Please note that all values here are machine-learned estimates of the indicated method's results, not actual calculations or measurements. Some random noise has been added.

Q: What is the ML-estimated HSE06 complex binding energy (sum of the two neutral formation energies minus that of the neutral pair) for Bi at a site normally held by O directly beside Zr at an interstitial site in monoclinic ZrO2? A: 2.5 eV.
Note that the ML-estimated HSE06 pairing energy (isolated neutral defects minus neutral pair, positive if bound) for a complex of one N atom in place of a host As atom and the Hf interstitial at nearest-neighbour separation in AlAs (F-43m) is 0.55 eV.
Using ML-estimated HSE06, we find that the binding energy (separated minus paired, all defects neutral) for the nearest-neighbour configuration of the In monovacancy and Cr at an interstitial site in InGaZnO4 is 8.69 eV.
In this work, the pair binding energy (neutral charge states, negative if unbound) for the 1NN complex of the Al_Si substitutional defect with Sr on the Si sublattice in zircon, ZrSiO4 at the ML-estimated HSE06 level is 0.7 eV.
[ML-estimated HSE06] The defect binding energy (pair and separate parts all uncharged, positive means bound) for the 1NN complex of the vanadium-on-Al substitution with Te occupying one O site in θ-Al2O3 is about -0.6 eV.
When a pair of adjacent defects in bulk 2H-WS2 comprising a single Se atom replacing S and substitutional Cl on the S site is treated with ML-estimated HSE06, the neutral binding energy (referenced to the two isolated neutral defects, positive if pairing is favoured) is 0.51 eV.
The ML-estimated HSE06 number for the defect binding energy (pair and separate parts all uncharged, positive means bound) of the nearest-neighbour configuration of an interstitial N atom and the C_i defect in La2O3 is 3.05 eV.
The table lists the ML-estimated HSE06 defect-defect binding energy for substitutional Bi on the O site with an interstitial Zr atom as its nearest neighbour in rutile GeO2 (remark: all defects neutral) as 0.2 eV.
